All values below are estimates from a machine-learned model of what the named method would give, not calculations or measurements. Some random noise has been added.

If you need the relaxed separation energy per unit area for Cu(111) on ilmenite-structured ZnTiO3(0001) with 7.5e14 atoms/cm² of H trapped beneath the film (remark: this method failed a lab check: a work of adhesion's change between two substrates), ML-r2SCAN+rVV10 gives 1.1 J m⁻².
The relaxed separation work that ML-r2SCAN+rVV10 assigns to the Ru(0001)-on-β-YF3-structured YF3(001) interface carrying Si at a coverage of 0.21 ML (remark: this method failed a lab check: a work of adhesion's change between two substrates) is 0.9 J m⁻².
Next is a film of Ta(110) on In2O3(110) (bixbyite type) with H impurities at 1.4e15 cm⁻² at the interface (remark: this method failed a lab check: a work of adhesion's change between two substrates), where ML-r2SCAN+rVV10 puts the relaxed work of separation (impurity left on the energetically preferred surface) at about 1.6 J m⁻².
Our ML-r²SCAN estimate of the relaxed separation energy per unit area for B-ended aluminium diboride-structured HfB2(0001) covered first with 5.9 atoms of S per square nanometre and then with W(110) (remark: not checked against measurements) is 0.3 J m⁻².
With the ML-r2SCAN+rVV10 functional, the interfacial work of separation (both surfaces relaxed, impurity retained by the one that binds it more strongly) for the Ag(111)/W5Si3-structured Mo5Si3(101) junction incorporating N at 11.5 atoms per nm² (remark: this method has passed no lab check, and failed one on pairs that react) works out to about 1.2 J m⁻².
With exchange and correlation described by ML-r²SCAN, the relaxed interfacial work of separation for Pb(001) on ζ-Fe2N-structured Mo2C(111) with C at 4.1 atoms per nm² between them (remark: not checked against measurements) is 1.3 J m⁻².
The relaxed adhesion energy (work per area to split the interface, minimized over which surface keeps the impurity) obtained with ML-r2SCAN+rVV10 for Ru(0001) on rock salt-structured SrO(110) with Cl impurities at 1.1e15 cm⁻² between them (remark: this method failed a lab check: a work of adhesion's change between two substrates) is about 1.19 J m⁻².
